Estimates from a network trained on simulations for possibly hypothetical materials.

We ran ML-r2SCAN with HSE06 band edges on the SiGe(110)/YIr interface (remark: this method failed a lab check) and found that its p-type Schottky barrier is 0.41 eV.

When the SiGe(110)/ErSi interface is calculated with ML-r2SCAN with HSE06 band edges (remark: this method failed a lab check; 4f levels left out), the p-type Schottky barrier is 0.35 eV.

We ran ML-r2SCAN with HSE06 band edges on the In2AsP(001)/Pd5B2 interface (remark: this method failed a lab check) and found that its p-type Schottky barrier is 0.69 eV.

We ran ML-r2SCAN with HSE06 band edges on the α-Ga2O3(11-20)/Os interface (remark: this method failed a lab check) and found that its p-type Schottky barrier is 3.46 eV.

When the c-BN(001)/Ca5Si3 interface is calculated with ML-r2SCAN with HSE06 band edges (remark: this method failed a lab check), the p-type Schottky barrier is 2.61 eV.

When the Ge(110)/VB interface is calculated with ML-r2SCAN with HSE06 band edges (remark: this method failed a lab check), the p-type Schottky barrier is 0.10 eV.

When the ZnS(110)/ZrGe interface is calculated with ML-r2SCAN with HSE06 band edges (remark: this method failed a lab check), the p-type Schottky barrier is 2.24 eV.

We ran ML-r2SCAN with HSE06 band edges on the AlAs(110)/Sc3CoC4 interface (remark: this method failed a lab check) and found that its p-type Schottky barrier is 1.36 eV.

We ran ML-r2SCAN with HSE06 band edges on the AlP(001)/YB12 interface (remark: this method failed a lab check) and found that its p-type Schottky barrier is 1.81 eV.

When the AlN(0001)/PdCu interface is calculated with ML-r2SCAN with HSE06 band edges (remark: this method failed a lab check), the p-type Schottky barrier is 2.80 eV.

We ran ML-r2SCAN with HSE06 band edges on the BAs(110)/PtSi interface (remark: this method failed a lab check) and found that its p-type Schottky barrier is 0.24 eV.

We ran ML-r2SCAN with HSE06 band edges on the GaN(000-1)/Pt2Te3 interface (remark: this method failed a lab check) and found that its p-type Schottky barrier is 0.71 eV.